Machine-learning estimates, not calculations

{"formula": "monoclinic HfO2", "case": "N_{O}–V_{Hf} pair", "xc": "estimated HSE", "remark": "shallow levels aren't counted", "transition level ε(4+/3+) measured from the VBM [eV]": 0.27}